A neutral Ba vacancy in Au3 Ba2 Pb5 (space group Ibam, No. 72) (μ_Ba at the Ba-rich limit) was studied in ML-r²SCAN, where its Δμ_tot equals 0.0 Bohr magnetons.
Within ML-r2SCAN+rVV10, a neutral Mn vacancy in Mn2S3 (space group R-3m) (Mn-rich) is found to have a Δμ_tot of -5.0 Bohr magnetons.
Within ML-r²SCAN, a neutral Ti vacancy in Ba3 O15 Sn2 Ti5 (space group R3c, No. 161) (μ_Ti at the Ti-rich limit) is found to have a Δμ_tot of 1.8 Bohr magnetons.
A neutral Sn vacancy in Au1 Sb1 Sn2 (space group C2/m, No. 12) (μ_Sn at the Sn-rich limit) was studied in ML-r²SCAN, where its Δμ_tot equals 0.0 Bohr magnetons.
A neutral Y vacancy in BaYAsO5 (space group P3121) (Y-rich) was studied in ML-r²SCAN, where its Δμ_tot equals 1.0 Bohr magnetons.
Within ML-r²SCAN, a neutral S vacancy in In1 S1 Se1 (space group P21/c, No. 14) (μ_S at the S-rich limit) is found to have a Δμ_tot of 0.0 Bohr magnetons.
Within ML-r²SCAN, a neutral O vacancy in magnesium molybdate (space group I41/a, No. 88) (μ_O at the O-rich limit) is found to have a Δμ_tot of 0.0 Bohr magnetons.
A neutral Cd vacancy in Cd2 Ga1 Li1 S4 (space group I-42m, No. 121) (μ_Cd at the Cd-rich limit) was studied in ML-r²SCAN, where its Δμ_tot equals 0.0 Bohr magnetons.
A neutral O vacancy in Dy3 O7 Sb1 (space group C2221, No. 20) (μ_O at the O-rich limit) was studied in ML-r²SCAN (remark: 4f moments left out), where its Δμ_tot equals 0.0 Bohr magnetons.
Within ML-r²SCAN, a neutral O vacancy in Bi2IrO5 (space group C2/m) (O-rich) is found to have a Δμ_tot of 0.0 Bohr magnetons.
Within ML-r²SCAN, a neutral In vacancy in Cu1 In1 La4 (space group F-43m, No. 216) (μ_In at the In-rich limit) is found to have a Δμ_tot of 0.0 Bohr magnetons.
Within ML-r²SCAN, a neutral Sn vacancy in Cu1 Gd3 S7 Sn1 (space group P63, No. 173) (μ_Sn at the Sn-rich limit) is found to have a Δμ_tot of 0.0 Bohr magnetons.
A neutral Hf vacancy in hafnium trisulfide (space group P21/m, No. 11) (μ_Hf at the Hf-rich limit) was studied in ML-r2SCAN+rVV10, where its Δμ_tot equals 0.0 Bohr magnetons.
A neutral S vacancy in Ge4TeS3 (space group R3m) (S-rich) was studied in ML-r2SCAN+rVV10, where its Δμ_tot equals 0.0 Bohr magnetons.
A neutral S vacancy in La7CuSnGe3S19 (space group P2) (S-rich) was studied in ML-r²SCAN, where its Δμ_tot equals 0.0 Bohr magnetons.
A neutral Mn vacancy in Ge3 Mn1 Sr2 (space group Fmmm, No. 69) (μ_Mn at the Mn-rich limit) was studied in ML-r²SCAN, where its Δμ_tot equals 4.0 Bohr magnetons.